Learned estimates of DFT results for real and hypothetical materials.

According to ML-r²SCAN+rVV10, the cubic SrTiO3(110)/trigonal Li2CeP2(0001) interface (remark: this method failed a lab check) has a work of separation of 0.79 J/m². At the ML-r²SCAN level, CaLa9Y2 [P4/mmm] shows a G of 16.4 GPa. At the ML-r²SCAN level, the (010) Sc2Zr2Si3Se surface [Cmcm] shows an electron work function of 3.89 eV. At the ML-r²SCAN level, the (10-11) Rh2Te3 surface [R-3c] shows an electron work function of 4.82 eV.